Formula  Space group  System  Theory  Remark  Result
ML SnSe₂/PdTe₂ interface  -  -  ML-r2SCAN+rVV10  -  rigid work of separation 0.29 J m-2
Li₂CaP₂O₇(001) surface  P1̄  -  ML-r²SCAN  -  E_vac − E_VBM 7.16 eV
TlBi11In20O48  C2  -  ML-r²SCAN  -  static dielectric constant ε0 24.7
Li₃SiH₇  C2/m  -  ML-HSE06  -  predicted band-gap energy 3.97 eV
TaW2As  Fmm2  -  ML-r²SCAN  -  bulk modulus 248 GPa
crystalline Tl/a-HfSiO₄ stack  -  -  ML-r²SCAN  a learned potential made the glass  unrelaxed work of adhesion 0.21 J m-2
CuInW₂O₈  C2/c  substitutional Mg impurity at the Cu site  ML-HSE06  further charges may be stable  charge-state transition level (+1/0) referenced to the VBM 1.45 eV
InGaTe₃PbS  Cmc2₁  calculated at 300 K  ML-r2SCAN+rVV10  -  lattice thermal conductivity κl in the absence of isotopic disorder 0.75 W m⁻¹ K⁻¹